Output of a DFT surrogate for materials that may not exist (not first-principles results).

| Compound | Space group | Case | Theory | E_surf [J m-2] |
|---|---|---|---|---|
| CsErS₂(101̄1) surface | P6₃/mmc, No. 194 | - | ML-r2SCAN+rVV10 | 0.65 |
| SrSn₄(100) surface | I4/mmm, No. 139 | - | ML-r2SCAN+rVV10 | 0.48 |
| PrAuZn(201) surface | Pnma, No. 62 | - | ML-r2SCAN+rVV10 | 1.25 |
| (BF3)(BiF3) | Pmm2 | (001) surface | ML-r2SCAN+rVV10 | 0.29 |
| Sc₄Zr₃O₁₂ (scandium zirconate) | P1̄, No. 2 | (110) facet | ML-r2SCAN | 1.11 |
| GeIr₂O₇(100) surface | P2/m, No. 10 | - | ML-r2SCAN+U+rVV10 | 1.29 |
| Tl₄YOAs₄(311̄) surface | Cm, No. 8 | - | ML-r2SCAN+rVV10 | 0.44 |
| Sc₃Si₂O₈Cl(032̄) surface | P1, No. 1 | - | ML-r2SCAN | 0.96 |
| Nb₃S₂(112) surface | I4/mmm, No. 139 | - | ML-LDA | 1.56 |
| Mn₄Co₅Zn(001) surface | Pmmm, No. 47 | - | ML-r2SCAN | 1.96 |
| Sc₅W₄Al₂B₄C₅(202̄1) surface | P6₃/mmc, No. 194 | - | ML-r2SCAN | 2.42 |
| Sc₂ZrWZn₄(312) surface | P4/mmm, No. 123 | - | ML-r2SCAN | 1.81 |
| Sr3Rh2Zn | R-3c | (0001) surface | ML-r2SCAN | 0.57 |
| Gd₈AuGa₇O₂₄(011) surface | P1̄, No. 2 | - | ML-r2SCAN | 1.25 |
| LiGeSO(211) surface | Fm3̄m, No. 225 | - | ML-r2SCAN | 0.18 |
| Ti₇WSnO(011) surface | C222₁, No. 20 | - | ML-r2SCAN | 2.01 |